# Output of a DFT surrogate for real and hypothetical materials

Q: What does ML-r2SCAN with HSE06's shift give for amorphous Bi51Ta49 oxide (remark: a learned potential made the glass; this method failed a lab check)?
A: The predicted Tauc-plot optical bandgap is 3.95 eV.

Q: What does ML-r2SCAN with HSE06's shift give for amorphous Hf54Cu27Y13Ti6 oxide (remark: a learned potential made the glass; this method failed a lab check)?
A: The predicted Tauc-plot optical bandgap is 4.15 eV.

Task: estimate the ML-r2SCAN with HSE06's shift result for melt-quenched amorphous BLaZrOx (B:La:Zr = 64:30:6) (remark: a learned potential made the glass; this method failed a lab check).
Answer: predicted Tauc-plot optical bandgap 6.16 eV

Q: What does ML-r2SCAN with HSE06's shift give for melt-quenched amorphous BInSiOx (B:In:Si = 42:42:16) (remark: a learned potential made the glass; this method failed a lab check)?
A: The predicted Tauc-plot optical bandgap is 3.85 eV.

Task: estimate the ML-r2SCAN with HSE06's shift result for melt-quenched amorphous Si-Mg-O-N (cation ratio Si:Mg = 66:34, N/(N+O) = 0.36) (remark: a learned potential made the glass; this method failed a lab check).
Answer: predicted Tauc-plot optical bandgap 5.22 eV

Task: estimate the ML-r2SCAN with HSE06's shift result for melt-quenched amorphous TaSiHfTiOx (Ta:Si:Hf:Ti = 62:21:11:6) (remark: a learned potential made the glass; this method failed a lab check).
Answer: predicted Tauc-plot optical bandgap 4.71 eV

Q: What does ML-r2SCAN with HSE06's shift give for amorphous Si62K23Na8P7 oxide (remark: a learned potential made the glass; this method failed a lab check)?
A: The predicted Tauc-plot optical bandgap is 6.29 eV.

Task: estimate the ML-r2SCAN with HSE06's shift result for melt-quenched amorphous SiTiAlOx (Si:Ti:Al = 48:26:26) (remark: a learned potential made the glass; this method failed a lab check).
Answer: predicted Tauc-plot optical bandgap 4.53 eV

Task: estimate the ML-r2SCAN with HSE06's shift result for amorphous Si82Ca15Fe3 oxynitride with 23% N (remark: a learned potential made the glass; this method failed a lab check).
Answer: predicted Tauc-plot optical bandgap 5.12 eV

Q: What does ML-r2SCAN with HSE06's shift give for amorphous W33Ti27Si27Zr13 oxide (remark: a learned potential made the glass; this method failed a lab check)?
A: The predicted Tauc-plot optical bandgap is 4.22 eV.

Task: estimate the ML-r2SCAN with HSE06's shift result for melt-quenched amorphous AlLaHfOx (Al:La:Hf = 63:27:10) (remark: a learned potential made the glass; this method failed a lab check).
Answer: predicted Tauc-plot optical bandgap 5.98 eV

Task: estimate the ML-r2SCAN with HSE06's shift result for amorphous Ge17Se72S11 (remark: a learned potential made the glass; this method failed a lab check).
Answer: predicted Tauc-plot optical bandgap 1.75 eV

Q: What does ML-r2SCAN with HSE06's shift give for melt-quenched amorphous Nb-Zr-O-N (cation ratio Nb:Zr = 94:6, N/(N+O) = 0.28) (remark: a learned potential made the glass; this method failed a lab check)?
A: The predicted Tauc-plot optical bandgap is 3.19 eV.

Q: What does ML-r2SCAN with HSE06's shift give for melt-quenched amorphous W-Al-O-N (cation ratio W:Al = 58:42, N/(N+O) = 0.2) (remark: a learned potential made the glass; this method failed a lab check)?
A: The predicted Tauc-plot optical bandgap is 3.63 eV.

Q: What does ML-r2SCAN with HSE06's shift give for amorphous Ta58Fe24Si18 oxide (remark: a learned potential made the glass; this method failed a lab check)?
A: The predicted Tauc-plot optical bandgap is 4.57 eV.

Q: What does ML-r2SCAN with HSE06's shift give for melt-quenched amorphous Si-P-O-N (cation ratio Si:P = 62:38, N/(N+O) = 0.18) (remark: a learned potential made the glass; this method failed a lab check)?
A: The predicted Tauc-plot optical bandgap is 6.13 eV.